| compound | symmetry | functional | result |
|---|---|---|---|
| Mg8Zn7SnSi16As32 | I-4 | ML-HSEsol | predicted Eg (with SOC) 0.66 eV |
| monoclinic Zr2OS3 | C2/m | ML-r²SCAN | predicted rate of change of the minimum vertical gap with the natural logarithm of volume 2.17 eV |